Output of a DFT surrogate for materials that may not exist (not calculations).

We ran ML-r²SCAN on ZnGa6Mg5 (space group Immm, no. 71) and found that its width of the hyperbolic region is 0.00 eV.